Machine-learning estimates, not calculations

- YNi₂(111)/Pt(111) junction: ML-estimated r2SCAN+rVV10 W_sep 4.41 J m-2
- Y₂BiO₂(103)/HoTl(110) junction: ML-estimated r2SCAN+rVV10 W_sep 1.45 J m-2
- Mo₅Si₃(100)/Xe(100) junction: ML-estimated r2SCAN+rVV10 (remark: this method failed a lab check: work of separation) W_sep 0.34 J m-2
- SrTl(110)/Pa(110) junction: ML-estimated r2SCAN+rVV10 W_sep 1.81 J m-2
- CuAu(101) on SrHfO3(001) (orthorhombic perovskite structure): ML-estimated r2SCAN+rVV10 (remark: this method failed a lab check: a work of adhesion's change between two substrates) W_sep 1.05 J m-2
- Pm-3n V3Si(110) on Fm-3m Fe3Al(110): ML-estimated r2SCAN+rVV10 W_sep 4.35 J m-2
- Pnma NiSi(011) on P21/m V2O5(001): ML-estimated r2SCAN+rVV10 (remark: this method failed a lab check: work of separation) W_sep 1.4 J m-2
- V(100)/Ti₅Si₄(101) junction: ML-estimated r2SCAN+rVV10 W_sep 4.24 J m-2